Note: every value here is a machine-learned estimate of the named method's result; none was calculated or measured. Some random noise has been added.

Turning to the Ni(111)/corundum-type Al2O3(11-20) stack with H at an areal density of 7.0 nm^-2 between the layers (remark: not checked against measurements), the ML-estimated r2SCAN work of separation after relaxation amounts to 0.5 J/m².
Result for In at a site normally held by Si located at the SiGe(001)/ZrGe2 (C49) boundary (remark: an idealized interface), ML-estimated r2SCAN level, segregation energy per atom (most stable interface position minus a position inside the semiconductor): -0.95 eV.
For a system consisting of a single Cu interstitial located at the Ge(001)/La3Se4 boundary (remark: an idealized interface), the ML-estimated r2SCAN interface segregation energy is -1.4 eV.
Checked the ML-estimated r2SCAN+rVV10 relaxed work of separation (impurity left on the energetically preferred surface) for the Cu(001)/RuB2(110) (ruthenium diboride structure) interface after the addition of Cl impurities at 1.0e15 cm⁻² (remark: this method has passed no lab check, and failed one on pairs that react) and got about 1.0 J/m².
The ML-estimated HSE06 number for the interstitial-to-cluster binding energy of the defect in germanium made by adding the C interstitial to a complex of one vacancy and two In on adjoining lattice sites (remark: all defects neutral) is 4.0 eV.
Next is the nearest-neighbour pair of an extra N atom between lattice sites and the Sc-on-Zr substitution in ZrO2 (P21/c), where ML-estimated HSE06 puts the binding energy (separated minus paired, all defects neutral) at 1.2 eV.
The ML-estimated HSE06 value of the total neutral-cluster binding energy for the Mg4V cluster in Ge is 3.6 eV.
For a monovacancy with three Te substituted in its first shell in Si with an extra Fe atom between lattice sites attached, the attachment energy (one extra neutral interstitial joining a neutral cluster, positive if bound) at the ML-estimated HSE06 level of theory is 1.21 eV.
The predicted relaxed work of separation for Hf(0001) deposited over 8.2 atoms of B per square nanometre on HfO2(111) (baddeleyite structure) (remark: not checked against measurements), using ML-estimated r2SCAN, is about 1.1 J/m2.
As for Mo at an interstitial site sitting between the YCu5 film and the Si(001) surface (remark: an idealized interface), the bulk-to-interface transfer energy (dopant energy at the best interface site minus that in the semiconductor) with ML-estimated r2SCAN comes out at -2.29 eV.
In ML-estimated HSE06, the total binding energy (fully separated minus clustered, neutral charge states throughout) associated with a vacancy with two P and one Be on neighbouring lattice sites in Si (Fd-3m) is 4.8 eV.
Going by ML-estimated r2SCAN, the dopant segregation energy (best interface site relative to the semiconductor interior, negative if the interface is preferred) for Zr2Cu (relaxed from COD 1524981) on Si(111) with the Cl_i defect at the interface (remark: an idealized interface) should be about -2.81 eV.
If you need the total binding energy (energy released on assembling the neutral cluster from isolated neutral defects) for the vacancy-dopant cluster Si2SV in germanium, ML-estimated HSE06 gives about 2.0 eV.
The ML-estimated HSE06 number for the neutral complex binding energy of the 1NN complex of the C-on-O substitution with the P-on-Ti substitution in anatase TiO2 is about 3.0 eV.
What does ML-estimated r2SCAN give for the solute segregation energy (energy with the dopant at its preferred interface site less that with it in the semiconductor) of Ga on the Ge sublattice located at the Ge(110)/WSi2 (MoSi2 type) boundary (remark: an idealized interface)? -0.9 eV.
For Mg(0001) on ζ-Fe2N-type Mo2C(111) with 1.1e15 atoms/cm² of Cl trapped beneath the film (remark: not checked against measurements), we find the ML-estimated r2SCAN relaxed interfacial work of separation to be 0.4 J/m2.
ML-estimated r2SCAN | substitutional As sitting between the Mo3Si film and the Si(111) surface (remark: an idealized interface) | segregation energy per atom (most stable interface position minus a position inside the semiconductor) | about -0.5 eV
